Crystal	Space group	Theory	ρ_0 × λ [×10⁻¹⁶ Ω m²]
LaZn4Ga6GeRh4	#123	ML-r2SCAN	16.2
Os27Ir18Sc4Ca6Ba5	#166	ML-r2SCAN	23.5
Sn2Pd3Ba	#191	ML-r2SCAN	14.5
Y4SiS3	#139	ML-r2SCAN+rVV10	18.8
MgSc4N2Se	#127	ML-r2SCAN	24.8
B2InN	#166	ML-r2SCAN	15.3
Ni2Co3V2	#12	ML-r2SCAN	13.3
Ru3Ga7	Im-3m	ML-r2SCAN	19.5